Estimates for ideal, clean interfaces

Compound  Theory  Remark  Work of separation [J/m²]
film of hexagonal chromium aluminum carbide (10-10) on hexagonal Ru2B3(10-10)  surrogate r2SCAN+rVV10  -  3.65
film of cubic copper(111) on hexagonal pentatitanium trisilicide (0001)  surrogate r2SCAN+rVV10  -  3.15
osmium(0001)/BaO-terminated barium stannate (001)  surrogate r2SCAN+rVV10  this method failed a lab check: a work of adhesion's change between two substrates  0.76
film of cubic YbHg(110) on rhombohedral Ca2PI(0001)  surrogate r2SCAN+rVV10  this method failed a lab check: work of separation  0.43
Fm-3m Pt(100) on P-3m1 HfTe2(0001)  surrogate r2SCAN+rVV10  -  1.51
Pna21 BeSiN2(010) on P63/mmc BaAgP(0001)  surrogate r2SCAN+rVV10  -  0.74
film of orthorhombic Zr3AlN(001) on tetragonal Gd2BiO2(103)  surrogate r2SCAN+rVV10  -  2.3
R-3c Fe2O3(10-11) on R3m InSe(0001)  surrogate r2SCAN+rVV10  -  0.35
film of triclinic HZO(001) [baddeleyite (001)] on orthorhombic magnesium silicon nitride (010)  surrogate r2SCAN+rVV10  -  3.21
film of orthorhombic CaTi2O4(001) on cubic vanadium(110)  surrogate r2SCAN+rVV10  -  3.06
film of hexagonal tungsten diboride (0001) on orthorhombic Cu3Al(100)  surrogate r2SCAN+rVV10  -  4.31
strontium(111)/vanadium nitride (110)  surrogate r2SCAN+rVV10  this method has passed no lab check, and failed one on pairs that react  2.29
film of tetragonal dimolybdenum boride (001) on cubic potassium iodide (100)  surrogate r2SCAN+rVV10  this method failed a lab check: work of separation  0.53
Fm-3m YSb(100) on I4/mmm WSi2(001)  surrogate r2SCAN+rVV10  -  1.71
Fd-3m TiW(100) [bcc (100)] on Fd-3m YPt2(111)  surrogate r2SCAN+rVV10  -  4.2
P-3m1 CaMg2As2(0001) on R-3m MgAl2Se4(0001)  surrogate r2SCAN+rVV10  -  0.27